These calculated values have been blurred a little, so none is exact

With approximate HSE06 hybrid DFT, we obtain for the Zr-Zr pair (Zr_Al–Zr_Al) in alpha-Al2O3 a charge-state transition level (−1/−2) under the CBM of 0.35 eV.
Calculations on the N-Si pair (N_O–Si_Hf) in monoclinic HfO2 with approximate HSE06 hybrid DFT (remark: some electrons of N_O–Si_Hf(-2) may be the host's own) yield a charge-state transition level (−1/−2) under the CBM of 0.02 eV.